Values estimated by a neural network for known or invented materials (not simulated directly)

We ran ML-DFT-r2SCAN on amorphous W60Fe29Al11 (remark: a learned potential made the glass) and found that its formation energy is 0.32 eV per atom.

When the Ir2Sb2AlS(1 0 2) surface (space group #4) is calculated with ML-r²SCAN+rVV10, the WF is 4.79 eV.

When a Cr substitutional on Ga in ordered Ga0.25Al0.75N (space group #8) is calculated with ML-DD-RSH-CAM (remark: further charges may be stable), the transition level ε(0/1-) measured from the VBM is 4.00 eV.

We ran ML-DFT-r2SCAN on CuTe (copper(II) telluride) (space group #164) and found that its free-carrier plasma frequency is 4.71 eV.

When the HfO4C(20-21) surface (space group #189) is calculated with ML-RPBE, the RPBE adsorption energy of H is 1.01 eV.

When a tetragonal Y2BiO2 (001)/tetragonal Sr3Ti2O7 (001) stack is calculated with ML-r²SCAN+rVV10 (remark: this method failed a lab check), the interface separation energy is 1.47 J/m2.

When the RhNiSe4 bilayer is calculated with ML-r²SCAN+rVV10 (remark: this method failed a lab check), the separation work is 0.672 J/m2.

When NiLi2Si2 (space group #164) is calculated with ML-DFT-r2SCAN, the ΔH_f is -0.26 eV per atom.

When C15H22N2 (space group #4) is calculated with ML-r²SCAN+rVV10, the m_e* is 5.4 m0.

We ran ML-DFT-r2SCAN on Ba3Pt4HfCa2 (space group #115) and found that its predicted band-gap energy is 0.00 eV.

When the PtIrPu(1 1 2) surface (space group #63) is calculated with ML-DFT-r2SCAN, the WF is 3.78 eV.

We ran ML-HSE06 + spin-orbit coupling on the interface of InxAl1−xSb (x = 0.3125) with InxAl1−xSb (x = 0.625), (001) orientation, at the in-plane lattice constant of ZnTe (remark: this method failed a lab check) and found that its E_c(In0.625Al0.375Sb) - E_c(In0.3125Al0.6875Sb) is -0.20 eV.